Within ML-r2SCAN+rVV10, monolayer WSi₂N₄ contacted by Cr(100) is found to have an energy per unit area to separate the interface into unrelaxed slabs of 1.3 J/m².

monolayer HfS₂ contacted by Pt₃Sn(111) was studied in ML-r2SCAN+rVV10, where its energy per unit area to separate the interface into unrelaxed slabs equals 0.8 J/m².